Crystal  Symmetry  Case  Theory  Remark  Result
YZn3N3  P63/mmc, #194  Fe_Zn defect  ML-r2SCAN with HSE06 band edges  further charges may be stable  transition level above valence band (0/-1) 1.97 eV
Pt(111) on LaInO3(010) (orthorhombic perovskite structure)  -  -  ML-r2SCAN+rVV10 with HSE06 band edges  -  electron barrier 2.47 eV
melt-quenched amorphous Ba76Si18Se6  -  -  ML-r2SCAN+rVV10  a learned potential made the glass  formation energy -0.42 eV/atom
Mg2Ti3O8  C2/c, #15  (010) facet, from the bulk band edges  ML-HSE06  -  ionization energy 8.07 eV
Ba3SbN  P63/mmc  Y on Ba's site  ML-HSE06  further charges may be stable  transition level above valence band (+1/0) 1.42 eV
SrAs2Sn2  P4/nmm, #129  (103) facet  ML-r2SCAN  -  work function 3.85 eV
TiO2(112) [I41/amd]/orthorhombic Ag2SiO3(011) stack  -  -  ML-r2SCAN+rVV10  this method failed a lab check  work of separation 1.11 J/m²
Ti  Fm-3m  dilute Cu solute  ML-r2SCAN  -  heat of solution from its element 0.23 eV
Ac2LaAg3Se3O3  P4/nmm, #129  -  ML-r2SCAN  -  formation energy -2.24 eV per atom
Ca2Ni7SbP3  I-4m2  -  ML-HSE06  -  estimated band gap 0.00 eV
Ag2CdSiSe2S2  C2  P on Si's site, in the growth that favours it most  ML-r2SCAN with HSE06 band edges  further charges may be stable  formation energy with Fermi level in mid gap 0.85 eV
tetragonal Cs2HgO2(001)/MAX-phase V2GaC(0001) stack  -  -  ML-r2SCAN+rVV10  this method failed a lab check  work of separation 0.47 J/m²